hexagonal La₃CuGeSe₇ (P6₃), at 300 K / ML-r²SCAN+rVV10 / 50% quantile of the κ_L-weighted phonon frequency distribution: 33 cm-1